Estimates for ideal, clean interfaces

Within surrogate r2SCAN+rVV10, a film of SiTe2(0001) (P-3m1) on NaNO3(0001) (R-3c) (remark: this method failed a lab check: work of separation) is found to have a work of separation of 0.1 J m⁻².
Within surrogate r2SCAN+rVV10, a film of Ni2Si(100) (Pnma) on Sr3Ti2O7(001) (I4/mmm) (remark: this method failed a lab check: work of separation) is found to have a work of separation of 1.2 J m⁻².
a film of Bi(01-12) (R-3m) on TaIr3(110) (Pm-3m) was studied in surrogate r2SCAN+rVV10, where its work of separation equals 3.1 J m⁻².
Within surrogate r2SCAN+rVV10, Pm-3m ScPt3(100) on Fm-3m SrF2(110) (remark: this method failed a lab check: work of separation) is found to have a work of separation of 1.1 J m⁻².
a Sb(0001) coating on Mo2N(001) was studied in surrogate r2SCAN+rVV10 (remark: this method has passed no lab check, and failed one on pairs that react), where its work of separation equals 1.5 J m⁻².
a film of Ni(100) (Fm-3m) on PdCoO2(01-12) (R-3m) was studied in surrogate r2SCAN+rVV10, where its work of separation equals 3.1 J m⁻².
Within surrogate r2SCAN+rVV10, a film of LaRh2(111) (Fd-3m) on CaHBr(001) (P4/nmm) (remark: this method failed a lab check: work of separation) is found to have a work of separation of 0.5 J m⁻².
Fd-3m HfMo2(111) on P6/mmm CoSn(20-21) was studied in surrogate r2SCAN+rVV10, where its work of separation equals 4 J m⁻².
a film of PrMg2(100) (Fd-3m) on BaTiO3(100) (Amm2) was studied in surrogate r2SCAN+rVV10 (remark: this method failed a lab check: work of separation), where its work of separation equals 2.4 J m⁻².
Within surrogate r2SCAN+rVV10, a film of ZrMo2(111) (Fd-3m) on Ni3C(10-14) (R-3c) is found to have a work of separation of 5 J m⁻².
a film of Nb5N6(10-12) (P63/mcm) on Cu3Sn(100) (Pmmn) was studied in surrogate r2SCAN+rVV10, where its work of separation equals 1.8 J m⁻².
a film of ScGe2(010) (Cmcm) on Au(111) (Fm-3m) was studied in surrogate r2SCAN+rVV10, where its work of separation equals 2.5 J m⁻².